Estimated by a model fitted to DFT

surrogate HSE06 gives the Cl-Li pair (Cl_N–Liᵢ) in wurtzite GaN a pairing energy (Fermi energy at the valence band edge, energy released on pairing) of -0.85 eV.
estimated HSE06 predicts that the Cu-Ni pair (Cuᵢ–Niᵢ) in diamond (C) has a pairing energy (Cuᵢ (q = -1) + Niᵢ (q = 0) → (Cuᵢ-Niᵢ) (q = -1), energy released on pairing) of 1.79 eV.
surrogate HSE06 predicts that the Ca-Be pair (Ca_Hf–Beᵢ) in baddeleyite-type HfO₂ has a pairing energy (neutral defects, energy released on pairing) of 7.71 eV.
estimated HSE06 predicts that Au on Si's site next to interstitial Cl in diamond cubic Si (space group Fd-3m) has a pairing energy (Au_Si (q = +1) + Clᵢ (q = +1) → (Au_Si-Clᵢ) (q = +2), energy released on pairing) of 0.67 eV.
ML-HSE06 gives the La-P pair (La_Zr–P_Hf) in ordered Hf₀.₅Zr₀.₅O₂ (space group Pc, #7) (an ordered alloy) a pairing energy (La_Zr (q = 0) + P_Hf (q = +1) → (La_Zr-P_Hf) (q = +1), energy released on pairing) of 0.78 eV.
ML-estimated HSE06 gives the Cl-Ni pair (Cl_C–Ni_Si) in 4H-SiC a pairing energy (Cl_C (q = +1) + Ni_Si (q = -2) → (Cl_C-Ni_Si) (q = -1), energy released on pairing) of 2.64 eV.
estimated HSE06 predicts that the Ge-Sn pair (Ge_Al–Sn_Al) in wurtzite AlN (space group P6₃mc, #186) has a pairing energy (Ge_Al (q = +1) + Sn_Al (q = -1) → (Ge_Al-Sn_Al) (q = 0), energy released on pairing) of 0.68 eV.
ML-predicted HSE06 gives the As-Li pair (As_Ga–Li_Ga) in beta-Ga₂O₃ a pairing energy (As_Ga (q = +2) + Li_Ga (q = -1) → (As_Ga-Li_Ga) (q = +1), energy released on pairing) of 1.3 eV.
ML-HSE06 predicts that the vacancy-F pair (Va_P–Fᵢ) in zinc-blende InP (space group F4̄3m, #216) has a pairing energy (Va_P (q = +1) + Fᵢ (q = +1) → (Va_P-Fᵢ) (q = +2), energy released on pairing) of 1.57 eV.
ML-predicted HSE06 gives the P-Na pair (P_Ge–Naᵢ) in diamond-cubic Ge a pairing energy (P_Ge (q = +1) + Naᵢ (q = +1) + 2 e⁻ → (P_Ge-Naᵢ) (q = 0), energy released on pairing) of 0.09 eV.
estimated HSE06 gives the Sc-H pair (Sc_Si–Hᵢ) in quartz (SiO₂) (space group P3₂21, #154) a pairing energy (Sc_Si (q = 0) + Hᵢ (q = +1) → (Sc_Si-Hᵢ) (q = +1), energy released on pairing) of 1.03 eV.